Properties predicted by machine learning for materials that may not exist (not first-principles results)

ML-DFT-r2SCAN run on solid solution of platinum in tungsten at a temperature of 600 K finished: grain boundary segregation free energy = -1.75 eV
ML-r2SCAN+rVV10 with HSE06 band edges run on B2 TbZn(110)/monoclinic Al₂O₃(100) interface (remark: this method failed a lab check; 4f levels left out) finished: n-type barrier height = 1.44 eV
ML-DFT-PBEsol run on LuTa3Be4Ge3Si (P-6m2) finished: ρ(300 K) = 24.3 μΩ·cm
ML-DFT-r2SCAN run on Mg₃Rh gate electrode on a-HfO₂ (remark: a learned potential made the glass) finished: unrelaxed Wad = 1.93 J/m^2
ML-DFT-r2SCAN run on largely disordered Ru₃Sr gate electrode on a-Al₂O₃ (remark: a learned potential made the glass) finished: unrelaxed Wad = 3.06 J/m^2
ML-r2SCAN with hybrid band edges run on a-Hf₀.₉Al₀.₁O₁.₉₅/Ge insulator-semiconductor interface (remark: a learned potential made the glass; this method failed a lab check) finished: conduction band offset (Hf₀.₉Al₀.₁O₁.₉₅ relative to Ge) = 2.75 eV
ML-r2SCAN+U run on orthorhombic Be1 Gd2 O4 (#20) finished: hole effective mass mp* = 2.94 m₀
ML-DFT-HSE06 run on K6LiAgMo6Se10 (Cc), Br on Se's site (remark: further charges may be stable) finished: (0/-) defect level above the top of the valence band = 1.53 eV
ML-DFT-r2SCAN run on NiSe2O5 (Pbcn) finished: optical dielectric constant = 4.12
ML-DFT-r2SCAN run on Heusler Ni₂FeAl, neutral Al vacancy defect, Al-rich growth conditions finished: ΔEf = 2.72 eV
ML-DFT-r2SCAN run on tetragonal Ba3 Ge3 Ni1 (#82) finished: bulk modulus = 36.8 GPa
ML-r2SCAN+rVV10 run on amorphous Zr82W14Ba4 oxide (remark: a learned potential made the glass) finished: ΔEf = -3.39 eV/atom
ML-r2SCAN+rVV10 run on non-crystalline Pd₀.₂₂Si₀.₁₅B₀.₄₆H₀.₁₇ (density 2.786 g/cm³) (remark: a learned potential made the glass) finished: ΔEf = 0.13 eV/atom
ML-r2SCAN+rVV10 run on Al(111) deposited on Al-terminated 211 MAX-type Ti₂AlN(0001) (remark: this method failed a lab check) finished: work of interfacial separation per unit area = 2.15 J/m^2
ML-r2SCAN+rVV10 run on α-Tl(10-11)/cubic TiCoSb(110) junction (remark: this method failed a lab check) finished: interface separation energy = 1.52 J/m^2
ML-DFT-r2SCAN run on non-crystalline Ta₀.₄₈Ti₀.₃₅Bi₀.₁₇O₂.₁₅₅ (remark: a learned potential made the glass) finished: zero-frequency dielectric constant = 24.4